formula, space group, system, functional, result
(001)-oriented Be₄Si₃CN₈ surface, "P1, triclinic", from the bulk band edges, ML-HSE06 hybrid DFT, ionization potential (IP) 7.3 eV
Ag₂BeGeTeS₃, "Cm, monoclinic", -, ML-r2SCAN meta-GGA, electronic contribution to the dielectric constant from r2SCAN 7.7